Estimates, from a fitted model

Each compound, then its ML-estimated formation enthalpy [eV/atom]
CeSBr is -2.40
K2TaF6 is -3.30
Tm6MnPbO13 is -3.26
Mg4Ti2RuO10 is -2.87
Co2Mo3N8 is -0.11
ZrBr4 is -1.58
EuYO3 is -3.73
Sm2MnO3 is -3.13
SrSn2 is -0.53
SrMg2F6 is -3.98
FeAg is 0.25
SbN6S8I5 is 0.30
InGe is 0.03
Bi12.5Sm3.11ReO22.89 is -1.75
Nb5O9 is -2.71
Nb2Ga3 is -0.35
Cmcm LiBCl4 is -1.46
Mn3AlP7O22 is -2.52
Ru4Br1.8Cl0.2O5 is -0.95
Cs4MgBr6 is -2.05
CeTi is -0.04
SrYb2Ge3O10 is -2.80